Neural-network predictions.

When BaPb$_3$O$_4$ [P$\bar{3}$m1, No. 164] is calculated with ML-r2SCAN+rVV10, the mean electron mass is 0.53 m_e.
We ran ML-DD-RSH-CAM on Sm incorporated on the Mg sublattice in magnesium selenate [Pnma, No. 62] (remark: further charges may be stable; 4f levels left out) and found that its transition level above valence band (+1/0) is 5.85 eV.
When Zn$_8$Bi$_2$SO$_{10}$ [P2, No. 3] is calculated with ML-r2SCAN, quasi-harmonic to first order, the mean linear thermal expansion at 300 K by r2SCAN is 4.1 10⁻⁶/K.
We ran ML-r²SCAN on AgScO2 [P-4m2] and found that its bulk modulus is 114 GPa.
We ran ML-HSE06 on Tm3Fe3TeSO15 [Pm] and found that its electronic permittivity is 4.27.
When Cu2Si5O2 [P63/mmc] is calculated with ML-r²SCAN, the bulk modulus is 110 GPa.
We ran ML-r²SCAN on Ti11Cu11Si8Ge2 [P-3c1] and found that its energy of formation is -0.54 eV/atom.
We ran ML-r2SCAN+rVV10 on Nb$_3$IrS$_8$ in bilayer form (remark: this method failed a lab check) and found that its work of separation is 0.354 J/m².
When the (101) surface plane of TiFe$_2$In$_2$Ta [P4/nmm, No. 129] is calculated with ML-r²SCAN, the work function is 4.11 eV.
We ran ML-r2SCAN+U on RbCr2PtO8 [C2/m] and found that its predicted band gap is 0.21 eV.
When a neutral Cu monovacancy in sulvanite-type copper tantalum telluride (Cu-rich) is calculated with ML-r²SCAN, the defect formation energy is 0.89 eV.
When the (001) surface plane of lanthanum tantalate [C2/c, No. 15] (from the bulk band edges) is calculated with ML-HSE06, the ionization energy is 7.73 eV.